These calculated values have been blurred a little, so none is exact

| Formula | Symmetry | Case | Theory | Remark | Result |
|---|---|---|---|---|---|
| wurtzite gallium nitride | - | B-for-Ga substitution adjacent to a Fe-for-Ga substitution | approximate HSE | - | binding energy (positive if they attract) (B_Ga(+1) + Fe_Ga(0) → B_Ga–Fe_Ga(+1)) 0.09 eV |
| HfZrO4 | Pc | F on O's site next to a vacancy of Zr, an ordered alloy | approximate HSE | F_O–v_Zr(+1) can rearrange into a lower defect; the host may rearrange around F_O–v_Zr(+1); F_O–v_Zr can rearrange into a lower defect; v_Zr(0) can rearrange into a lower defect; the host may rearrange around v_Zr(0); v_Zr can rearrange into a lower defect | binding energy (positive if they attract) (F_O(+1) + v_Zr(0) → F_O–v_Zr(+1)) 0.71 eV |
| hafnia | Pca2_1 | Ta-for-Hf substitution adjacent to the H interstitial | approximate HSE | - | binding energy (positive if they attract) (Ta_Hf(-1) + H_i(-1) → Ta_Hf–H_i(-2)) 0.16 eV |
| zinc-blende indium phosphide | F-43m | Be-for-In substitution adjacent to a Mg-for-In substitution | approximate HSE | - | binding energy (positive if they attract) (Be_In(-1) + Mg_In(-1) → Be_In–Mg_In(-2)) -0.63 eV |
| wurtzite AlN | P63mc | Ga on Al's site next to Mg on Al's site | approximate HSE | - | binding energy (positive if they attract) (Ga_Al(0) + Mg_Al(-1) → Ga_Al–Mg_Al(-1)) 0.1 eV |
| α-quartz SiO2 | P3221 | Zr on Si's site next to a vacancy of O | approximate HSE | Zr_Si–v_O(+2) may not be converged | binding energy (positive if they attract) (Zr_Si(0) + v_O(+2) → Zr_Si–v_O(+2)) 1.77 eV |
| zinc-blende SiGe | F-43m | Si vacancy adjacent to the F interstitial, long-range-ordered alloy | approximate HSE | v_Si–F_i(-2) can rearrange into a lower defect; F_i can rearrange into a lower defect | binding energy (positive if they attract) (v_Si(-1) + F_i(-1) → v_Si–F_i(-2)) 0.53 eV |
| diamond cubic silicon | Fd-3m | substitutional N adjacent to substitutional Sb | approximate HSE | - | binding energy (positive if they attract) (N_Si(-1) + Sb_Si(+1) → N_Si–Sb_Si(0)) 1.37 eV |
| beta-gallium(III) oxide | - | Zr-for-Ga substitution adjacent to an O vacancy | approximate HSE | - | binding energy (positive if they attract) (between neutral defects) -0.44 eV |
| monoclinic zirconium dioxide | - | Mg-for-Zr substitution adjacent to a Ta-for-Zr substitution | approximate HSE | the host may rearrange around Mg_Zr–Ta_Zr(+1) | binding energy (positive if they attract) (Mg_Zr(0) + Ta_Zr(+1) → Mg_Zr–Ta_Zr(+1)) 0.18 eV |
| zinc-blende aluminum arsenide | - | C-for-As substitution adjacent to an Al vacancy | approximate HSE | C_As–v_Al(0) can rearrange into a lower defect; C_As–v_Al can rearrange into a lower defect; v_Al can rearrange into a lower defect | binding energy (positive if they attract) (between neutral defects) 0.15 eV |
| Cu2O | Pn-3m | interstitial H next to interstitial H | approximate HSE | - | binding energy (positive if they attract) (H_i(0) + H_i(0) → H_i–H_i(0)) 1.5 eV |
| cubic zinc selenide | - | In-for-Zn substitution adjacent to a N-for-Se substitution | approximate HSE | - | binding energy (positive if they attract) (between neutral defects) 3.15 eV |
| diamond (carbon) | - | Mg-vacancy complex | approximate HSE | - | binding energy (positive if they attract) (Mg_C(-1) + v_C(-1) → Mg_C–v_C(-2)) 7.4 eV |
| 2H-WS2 | P63/mmc | interstitial H next to interstitial H | approximate HSE | - | binding energy (positive if they attract) (between neutral defects) 2.42 eV |
| InGaZnO4 | P2/m | Hf on In's site next to interstitial F, an ordered alloy | approximate HSE | the host may rearrange around Hf_In–F_i(+1); Hf_In–F_i can rearrange into a lower defect; F_i can rearrange into a lower defect | binding energy (positive if they attract) (Hf_In(+1) + F_i(0) → Hf_In–F_i(+1)) 0.23 eV |